Machine-learning estimates, not calculations

hexagonal strontium (0001)/monoclinic Ni₃Sn₄ (001) junction; surrogate r²SCAN+rVV10; work of separation: 1.75 J/m²
rhombohedral boron (011̄2)/rhombohedral alumina (011̄2) junction; surrogate r²SCAN+rVV10; work of separation: 2.71 J/m²